ZnGeSb2 (I-42d, No. 122)
functional: ML-HSE06+D3
predicted band gap with spin-orbit coupling: 0.37 eV

YMgRh4In2 (P4/mmm, No. 123)
functional: ML-r2SCAN
predicted band gap with spin-orbit coupling: 0.00 eV

LaSe6Ge (P4/mmm, No. 123)
functional: ML-r2SCAN
predicted band gap with spin-orbit coupling: 0.00 eV

Ta4TiRh (P4/mcc, No. 124)
functional: ML-r2SCAN
predicted band gap with spin-orbit coupling: 0.00 eV

Lu5Se4 (Pnma, No. 62)
functional: ML-r2SCAN
predicted band gap with spin-orbit coupling: 0.00 eV

BaTa4Al6Fe2Ag5 (Pbcm, No. 57)
functional: ML-r2SCAN
predicted band gap with spin-orbit coupling: 0.00 eV

Ba2MnScO6 (Fm-3m, No. 225)
functional: ML-r2SCAN+U
predicted band gap with spin-orbit coupling: 0.00 eV

La2ZnO4 (Cm, No. 8)
functional: ML-HSE06
predicted band gap with spin-orbit coupling: 4.10 eV